Surrogate-model predictions

With ML-HSE06, we obtain for an antimony substitutional on carbon next to a scandium substitutional on silicon (SbC–ScSi) in 4H-SiC a binding energy (E_F at the VBM, energy released on pairing) of 1.27 eV.